Estimates, from a fitted model

# ML-estimated band gap [eV]; ML-estimated Debye temperature Θ_D [kelvins]
Cd3Bi2(SI4)2 = 2.1 128
Sr6GeBSbO4 = 1.7 298
K2SnI3Cl3 = 1.9 128
KTaSe2O7 = 4.5 277
SrFe0.6B1.4O4 = 2.6 488
Cs2ReH9 = 5.1 161
Gd0.48Y0.52VO4 = 3.6 423
La2ZnS4 = 2.7 282
LiMgP0.79V0.21O4 = 3.8 667
Si0.3Ge0.7O2 = 5.9 437
SrLi2GeSe4 = 2.5 237
Li2In2Si0.9Ge0.1S6 = 3.6 281
CuGa0.55In0.45S2 = 1.9 311
Mg1.6Ni0.4TiO4 = 3.0 682
Cd0.97Cu0.03Te = 1.5 159
TlDy2Se3Cl = 2.0 183